Estimates, from a fitted model

ML-estimated modulus of compression [GPa]:
CsPb2F5: 25.3
HoTe2: 63
YbGa2Se2: 51
MoAs2O8: 53
YSb2I9: 11.2
Sb2Sn3: 44.1
Cs4Pd24: 110
Ca2ZnWO6: 146
Ce3Al2Sb2As3: 68
Sc2MnRe2O11: 74
FeO6ReSr2: 174
SrNi4Sb12: 81
LaNiAl: 74
Sr2PtGe3: 60
monoclinic EuZr2Bi2 [P2/m]: 56
EuS2: 68
Ga3Ni27Si14: 188
Hf3S2: 134
RuNiP2: 185
Mg0.001Mn0.996SiBi0.003O3: 97
TeFe4P12 [Im-3]: 140
orthorhombic NbZnP [Pnma]: 145
B2RuCe: 172
Ho2CuS4: 78